Surrogate-model predictions

{"formula": "P63/mmc Ti2AlC(0001) on I-4 ZnGa2Se4(001)", "xc": "ML-r²SCAN+rVV10", "remark": "this method failed a lab check: work of separation", "separation work [J m-2]": 3.52}
{"formula": "Fm-3m ZrB12(100) on I-42d ZnGeP2(100)", "xc": "ML-r²SCAN+rVV10", "remark": "this method failed a lab check: work of separation", "separation work [J m-2]": 1.9}
{"formula": "Nb₃B₂(110)/SnO₂(100) junction", "xc": "ML-r²SCAN+rVV10", "remark": "this method failed a lab check: work of separation", "separation work [J m-2]": 4.69}
{"formula": "Cu₃Al(100)/InSe(0001) (P6₃/mmc) junction", "xc": "ML-r²SCAN+rVV10", "remark": "this method failed a lab check: work of separation", "separation work [J m-2]": 0.52}
{"formula": "Pm-3n W(110) on I4/mmm NbPd3(101)", "xc": "ML-r²SCAN+rVV10", "separation work [J m-2]": 5.74}
{"formula": "RbDyO₂(101̄4)/MgBr₂(0001) junction", "xc": "ML-r²SCAN+rVV10", "separation work [J m-2]": 0.31}
{"formula": "KBr(110)/rhombohedral LaAlO₃(112̄0) junction", "xc": "ML-r²SCAN+rVV10", "separation work [J m-2]": 0.44}
{"formula": "Ba₂ZrO₄(001)/BaS(100) junction", "xc": "ML-r²SCAN+rVV10", "separation work [J m-2]": 0.41}
{"formula": "P42/mnm IrO2(100) on R3c BiFeO3(11-20)", "xc": "ML-r²SCAN+rVV10", "remark": "this method failed a lab check: work of separation", "separation work [J m-2]": 3.11}
{"formula": "Co₂Al₉(001)/CuAu₃(100) junction", "xc": "ML-r²SCAN+rVV10", "separation work [J m-2]": 3.69}
{"formula": "Ti(101̄0)/HfSi₂(010) junction", "xc": "ML-r²SCAN+rVV10", "separation work [J m-2]": 4.79}
{"formula": "Ta(110) coating on corundum-type In₂O₃(011̄2)", "xc": "ML-r²SCAN+rVV10", "remark": "this method failed a lab check: a work of adhesion's change between two substrates", "ideal work of separation (W_sep) [J m-2]": 3.67}
{"formula": "IrGe(001)/YSb(100) junction", "xc": "ML-r²SCAN+rVV10", "separation work [J m-2]": 1.6}
{"formula": "P63/mmc Mg(0001) on P-421c Pd4Se(001)", "xc": "ML-r²SCAN+rVV10", "separation work [J m-2]": 3.35}
{"formula": "Zr(101̄1)/Ag(110) junction", "xc": "ML-r²SCAN+rVV10", "separation work [J m-2]": 2.87}
{"formula": "AlB₂(0001)/TiO₂(101) (I4₁/amd) junction", "xc": "ML-r²SCAN+rVV10", "remark": "this method failed a lab check: work of separation", "separation work [J m-2]": 1.06}
{"formula": "HgIn(011̄2)/Sr₂Nb₅O₉(001) junction", "xc": "ML-r²SCAN+rVV10", "separation work [J m-2]": 1}
{"formula": "Os(0001)/InSb(111)A junction", "xc": "ML-r²SCAN+rVV10", "remark": "this method failed a lab check: work of separation", "separation work [J m-2]": 2.39}
{"formula": "R-3m RbTbSe2(10-14) on I-42d CuGaS2(110)", "xc": "ML-r²SCAN+rVV10", "separation work [J m-2]": 0.46}
{"formula": "CuPd(110) coating on B-ended ScB₂(0001)", "xc": "ML-r²SCAN+rVV10", "remark": "this method has passed no lab check, and failed one on pairs that react", "ideal work of separation (W_sep) [J m-2]": 4.28}
{"formula": "In(101) coating on Si-ended V₃Si(111)", "xc": "ML-r²SCAN+rVV10", "remark": "this method has passed no lab check, and failed one on pairs that react", "ideal work of separation (W_sep) [J m-2]": 2.2}
{"formula": "V₃B₂(110)/MoP(101̄1) junction", "xc": "ML-r²SCAN+rVV10", "separation work [J m-2]": 4.88}
{"formula": "fcc Co(100)/PbF₂(111) junction", "xc": "ML-r²SCAN+rVV10", "remark": "this method failed a lab check: work of separation", "separation work [J m-2]": 0.78}
{"formula": "P42/n Zr3Si(100) on Pa-3 RuS2(100)", "xc": "ML-r²SCAN+rVV10", "remark": "this method failed a lab check: work of separation", "separation work [J m-2]": 3.4}
{"formula": "Si(100)/Ga₂AsP(001) [zincblende (100)] junction", "xc": "ML-r²SCAN+rVV10", "separation work [J m-2]": 1.8}
{"formula": "ScNiBi(100)/Sr₃Ti₂O₇(001) junction", "xc": "ML-r²SCAN+rVV10", "separation work [J m-2]": 0.96}
{"formula": "YB₄(100)/Ga₂Te₅(100) junction", "xc": "ML-r²SCAN+rVV10", "remark": "this method failed a lab check: work of separation", "separation work [J m-2]": 1.67}
{"formula": "LaSn₃(111)/VN(100) junction", "xc": "ML-r²SCAN+rVV10", "separation work [J m-2]": 1.11}
{"formula": "Hf₅Si₃(0001)/hexagonal BN(0001) junction", "xc": "ML-r²SCAN+rVV10", "remark": "this method failed a lab check: work of separation", "separation work [J m-2]": 0.91}
{"formula": "P63/mmc CaIn2P2(0001) on F-43m AlP(110)", "xc": "ML-r²SCAN+rVV10", "separation work [J m-2]": 1.37}
{"formula": "ThP(100)/Sn(100) junction", "xc": "ML-r²SCAN+rVV10", "separation work [J m-2]": 1.35}
{"formula": "I41/amd ZrSiO4(110) on Pnma GaO2H(100)", "xc": "ML-r²SCAN+rVV10", "separation work [J m-2]": 1.24}